Estimates for ideal, clean interfaces

estimated r²SCAN+rVV10 run on Al(111) on top of PtSi(011) (MnP structure) (remark: this method has passed no lab check, and failed one on pairs that react) finished: work of separation = 2.13 J/m²
estimated r²SCAN+rVV10 run on Te(10-10)/SnSe(010) (Cmcm) interface finished: work of separation = 0.35 J/m²